Surrogate-model predictions

We ran ML-estimated HSE06 on a Cd atom occupying a Zr lattice site paired with a Zn atom occupying a Zr lattice site (CdZr–ZnZr) in baddeleyite (ZrO₂) (remark: shallow levels aren't counted) and found that its E(+2/+1) - E_VBM is 0.15 eV.
When a Br atom occupying a N lattice site paired with a Si-on-N antisite (BrN–SiN) in beta-Si₃N₄ (P6₃/m, no. 176) is calculated with estimated HSE06 (remark: shallow levels aren't counted), the E(-1/-3) - E_VBM is 5.48 eV.
We ran ML-predicted HSE06 on a vacant Al site paired with a Fe interstitial defect (Va_Al–Feᵢ) in wurtzite AlN (remark: shallow levels aren't counted) and found that its E(0/-1) - E_VBM is 2.67 eV.
We ran surrogate HSE06 on a Mo atom occupying an In lattice site paired with a Mo atom occupying an In lattice site (MoIn–MoIn) in c-In₂O₃ (remark: shallow levels aren't counted) and found that its E(+4/+3) - E_VBM is 1.59 eV.
We ran ML-estimated HSE06 on Y on Hf's site next to interstitial Fe in monoclinic HfO2 (P21/c) (remark: shallow levels aren't counted) and found that its E(-2/-3) - E_VBM is 5.68 eV.
When Ga on Zn's site next to interstitial Cr in InGaZnO4 (P2/m) (an ordered alloy) is calculated with surrogate HSE06 (remark: shallow levels aren't counted), the E(+4/+3) - E_VBM is 0.61 eV.
We ran ML-HSE06 on As on O's site next to Mg on Ga's site in β-Ga2O3 (C2/m) (remark: shallow levels aren't counted) and found that its E(0/-1) - E_VBM is 2.89 eV.
When interstitial Cu next to interstitial N in rutile GeO2 (P42/mnm) is calculated with estimated HSE06 (remark: shallow levels aren't counted), the E(+2/+1) - E_VBM is 1.71 eV.
When Cl on N's site next to a vacancy of O in Si2N2O (Cmc21) is calculated with ML-estimated HSE06 (remark: shallow levels aren't counted), the E(+1/0) - E_VBM is 3.48 eV.
When Ge on Ga's site next to Re on Ga's site in wurtzite GaN (P63mc) is calculated with ML-estimated HSE06 (remark: shallow levels aren't counted), the E(+2/+1) - E_VBM is 2.09 eV.
When Ga on Al's site next to Li on Al's site in zinc-blende AlAs (F-43m) is calculated with ML-estimated HSE06 (remark: shallow levels aren't counted), the E(0/-1) - E_VBM is 0.35 eV.
When a S atom occupying an O lattice site paired with a Si atom occupying an Al lattice site (SO–SiAl) in sapphire (Al₂O₃) is calculated with ML-predicted HSE06 (remark: shallow levels aren't counted), the E(+1/-1) - E_VBM is 6.7 eV.